Estimated by a model fitted to DFT

Within surrogate r2SCAN+rVV10, BaZrO3 (100) covered by MnIr (110) (remark: this method failed a lab check: work of separation) is found to have an ideal work of separation (W_sep) of 1.64 J m⁻². Within surrogate r2SCAN+rVV10, Ba(110) on KCl(001) (rock salt structure) (remark: this method failed a lab check: a work of adhesion's change between two substrates) is found to have a separation work of 0.22 J m⁻². I4/mcm Zr2Ni(110) on Pm-3m VRh3(110) was studied in surrogate r2SCAN+rVV10, where its ideal work of separation (W_sep) equals 5.45 J m⁻². TiSi2 (111) [Fddd] covered by NbPd3 (001) was studied in surrogate r2SCAN+rVV10, where its ideal work of separation (W_sep) equals 3.77 J m⁻². Within surrogate r2SCAN+rVV10, Hf3Al3C5 (0001) covered by V2AlC (0001) is found to have an ideal work of separation (W_sep) of 3.66 J m⁻². Within surrogate r2SCAN+rVV10, YPo (100) covered by PtGe2 (101) is found to have an ideal work of separation (W_sep) of 1.89 J m⁻². Within surrogate r2SCAN+rVV10, Sr2PdO3 (001) covered by Ru (0001) (remark: this method failed a lab check: work of separation) is found to have an ideal work of separation (W_sep) of 0.92 J m⁻². Within surrogate r2SCAN+rVV10, ScPO4 (110) covered by V3B2 (100) (remark: this method failed a lab check: work of separation) is found to have an ideal work of separation (W_sep) of 1.51 J m⁻². Within surrogate r2SCAN+rVV10, SrMg2Sb2 (10-11) covered by MoP (0001) (remark: this method failed a lab check: work of separation) is found to have an ideal work of separation (W_sep) of 1.93 J m⁻². NaI (100) covered by NdS (100) was studied in surrogate r2SCAN+rVV10 (remark: this method failed a lab check: work of separation), where its ideal work of separation (W_sep) equals 0.33 J m⁻². Within surrogate r2SCAN+rVV10, cubic C (100) covered by Fe2B (101) (remark: this method failed a lab check: work of separation) is found to have an ideal work of separation (W_sep) of 4.44 J m⁻². Within surrogate r2SCAN+rVV10, R-3 La4Ti3O12(0001) on P-3m1 CaCd2Sb2(0001) is found to have an ideal work of separation (W_sep) of 0.72 J m⁻².